ML estimates (not calculations)

formula & space group & method & direct absorption edge (α = 1 μm⁻¹) [eV] \\
\hline
rhombohedral Ag$_{2}$Pu(BO$_{3}$)$_{2}$ & R$\bar{3}$m, No. 166 & ML-r2SCAN shifted to the HSE06 gap & 2.83 \\